Estimates only: a machine-learned model predicted what each named method would give, and no value below is a calculation or measurement. Some random noise has been added.

For the defect-defect binding energy for the Cr interstitial with interstitial Hf as its nearest neighbour in zinc-blende ZnTe (remark: all defects neutral), the estimated HSE06 value is 1.3 eV.
Modelling Au(001) on rock salt-type NaF(001) with O at a coverage of 1.15 ML where the two meet (remark: not checked against measurements) with estimated r2SCAN, one finds that the interfacial work of separation (both surfaces relaxed, impurity retained by the one that binds it more strongly) is about 0.0 J/m2.
The value we adopt for the estimated HSE06 pair stabilization energy (energy saved by combining two neutral defects into a neutral complex) of a single H atom replacing Si adjacent to a single Pt interstitial in SiGe, ordered as zinc blende (the real alloy is random) is 2.6 eV.
The estimated r2SCAN value of the best-site segregation energy (interface minus semiconductor interior) for one Mg atom in place of a host Si atom at the plane of contact between ZrNi3 and Si(001) (remark: an idealized interface) is -3.05 eV.
Question: For a defect pair in crystalline InGaZnO4, with Ga and Zn ordered in rows with a single La atom replacing Ga next to a single Sb atom replacing Zn (remark: all defects neutral), what is the defect-defect binding energy in estimated HSE06? Answer: about 0.9 eV.
Estimated HSE06 | the 1NN complex of the O vacancy with the Fe_Al substitutional defect in Al2O3 (R-3c) | defect-pair binding energy (all species neutral, positive for attraction) | 1.22 eV
Entry for substitutional Ca on the Si site immediately neighbouring a single Sc interstitial in SiO2 (P3221): estimated HSE06 binding energy (neutral pair relative to its separate neutral parts, positive if bound) = about 10.1 eV.
